Machine-learning estimates, not calculations

Crystal  Symmetry  Case  Method  Result
alpha-quartz silicon dioxide  -  hydrogen-gallium pair (Hᵢ–Ga_Si)  estimated HSE06 hybrid DFT  pairing energy (Ga_Si′ + Hᵢ• → (Ga_Si-Hᵢ)×, > 0 is attractive) 1.81 eV
hafnium orthosilicate (HfSiO₄)  I4₁/amd  indium-arsenic pair (InHf–AsSi)  estimated HSE06 hybrid DFT  pairing energy (Fermi level in the middle of the gap, > 0 is attractive) 0.45 eV
alpha-gallium(III) nitride  -  carbon-indium pair (Cᵢ–In_Ga)  ML-estimated HSE06 hybrid DFT  pairing energy (neutral pair from neutral constituents, > 0 is attractive) 0.06 eV
monoclinic zirconium oxide  P2₁/c  nitrogen-magnesium pair (Nᵢ–Mg_Zr)  surrogate HSE06 hybrid DFT  pairing energy (Mg_Zr′′ + Nᵢ′ → (Mg_Zr-Nᵢ)′′′, > 0 is attractive) -0.04 eV